Surrogate-model predictions

Pnma PdGe(101) on I-42d CdSiAs2(110)
functional: ML-r2SCAN+rVV10
remark: this method failed a lab check: work of separation
work of separation per unit area: 1.4 J/m^2

La(111) bonded to rock salt-type TaN(001)
functional: ML-r2SCAN+rVV10
remark: this method has passed no lab check, and failed one on pairs that react
interface separation energy: 2.4 J/m^2

I4/m Zr₅Te₄(110)/P2₁3 RhSi(110)
functional: ML-r2SCAN+rVV10
work of separation per unit area: 1.3 J/m^2

P63/mmc Hf2S(0001) on Pnnm CaBr2(100)
functional: ML-r2SCAN+rVV10
remark: this method failed a lab check: work of separation
work of separation per unit area: 1 J/m^2